Estimated by a model fitted to DFT

Calculations on I4/mmm TiAl3(112) on Ibam SiSe2(010) with estimated r2SCAN+rVV10 (remark: this method failed a lab check: work of separation) yield a work of separation of 0.58 J/m².
Calculations on cubic Ni(111) deposited on orthorhombic MgB4(001) with estimated r2SCAN+rVV10 (remark: this method failed a lab check: work of separation) yield a work of separation of 3.64 J/m².
Calculations on Si-terminated W5Si3(110) (W5Si3 structure) covered by Ca(001) with estimated r2SCAN+rVV10 (remark: this method has passed no lab check, and failed one on pairs that react) yield a work of separation of 2.2 J/m².
With estimated r2SCAN+rVV10, we obtain for hexagonal Ti3SiC2(0001) deposited on tetragonal RuO2(110) a work of separation of 5.39 J/m².
With estimated r2SCAN+rVV10, we obtain for cubic TbHg(111) deposited on orthorhombic ZrSi2(001) a work of separation of 2.44 J/m².
Calculations on Zr(0001) on TiAl-ended Ti3AlC(001) (antiperovskite structure) with estimated r2SCAN+rVV10 (remark: this method has passed no lab check, and failed one on pairs that react) yield a work of separation of 3.52 J/m².
Calculations on rhombohedral YI3(0001) deposited on orthorhombic Bi2O2S(110) with estimated r2SCAN+rVV10 yield a work of separation of 0.21 J/m².
With estimated r2SCAN+rVV10, we obtain for I41/amd MoB(001) on P63/mcm Zr5Si3(10-10) a work of separation of 4.16 J/m².
Calculations on cubic PrCd(100) deposited on orthorhombic Gd3NbO7(010) with estimated r2SCAN+rVV10 (remark: this method failed a lab check: work of separation) yield a work of separation of 1.74 J/m².
With estimated r2SCAN+rVV10, we obtain for cubic PbSe(100) deposited on cubic CsBr(110) a work of separation of 0.27 J/m².
With estimated r2SCAN+rVV10, we obtain for tetragonal MoO2(001) deposited on cubic Pb(100) a work of separation of 1.04 J/m².
Calculations on hexagonal Si3N4(0001) deposited on cubic Li2Se(111) with estimated r2SCAN+rVV10 yield a work of separation of 2.11 J/m².